Machine-learning estimates, not calculations

Task: estimate the ML-estimated HSE06 result for substitutional Si on the O site in the first coordination shell of an extra C atom between lattice sites in β-Ga2O3 (remark: shallow levels aren't counted).
Answer: E(-1/-2) − E_VBM 4.05 eV

Q: What does ML-HSE06 give for the Ga_Si-Li_i complex in 4H-SiC (P63mc)?
A: The binding energy, neutral complex from neutral partners is 3.69 eV.

Q: What does surrogate HSE06 give for a complex of a Ru_Ge substitution and antimony in place of one silicon atom in SiGe, ordered as zinc blende (the real alloy is random)?
A: The binding energy (positive if they attract) (between neutral defects) is 0.81 eV.

Q: What does ML-predicted HSE06 give for the Mo_Hf-Nb_Hf pair in monoclinic HfO2 (P21/c)?
A: The defect-pair binding energy for Mo_Hf(-1) + Nb_Hf(-1) → Mo_Hf–Nb_Hf(-2) is -0.12 eV.

Q: What does surrogate HSE06 give for a complex of a Mn_Ga substitution and an Y atom occupying a Ga site in wurtzite GaN (remark: shallow levels aren't counted)?
A: The ε(+1/0) referenced to the valence band edge is 0.88 eV.

Task: estimate the surrogate r2SCAN result for substitutional Pt on the Si sublattice diffusing with a Si vacancy in CoSi2 (fluorite-type).
Answer: hopping barrier for long-range diffusion 2 eV

Task: estimate the estimated HSE06 result for a single In atom replacing Al and a single Fe interstitial on neighbouring sites in wurtzite AlN (remark: shallow levels aren't counted).
Answer: charge transition level (+1/0) below the conduction band minimum 2.24 eV

Task: estimate the ML-predicted HSE06 result for the F_O-V_O complex in MgO (Fm-3m).
Answer: binding energy of the neutral pair 0.16 eV

Task: estimate the estimated HSE06 result for a complex of substitutional Sn on the Zr site and a single P atom replacing O at nearest-neighbour separation in monoclinic ZrO2 (remark: shallow levels aren't counted).
Answer: ε(-1/-3) above the valence band maximum 4.61 eV

Q: What does ML-HSE06 give for the O_Se-Be_i pair in 2H-WSe2 (P63/mmc) (remark: shallow levels aren't counted)?
A: The ε(+2/+1) − E_V is 0.89 eV.

Task: estimate the surrogate r2SCAN result for vacancy-mediated rhenium diffusion in GaSb (F-43m) (zinc-blende, on Ga's site, paired with a vacancy of Ga, charge 0).
Answer: migration energy 1.82 eV

Q: What does ML-predicted HSE06 give for Br on As's site next to interstitial N in zinc-blende GaAs (F-43m)?
A: The neutral binding energy is 1.34 eV.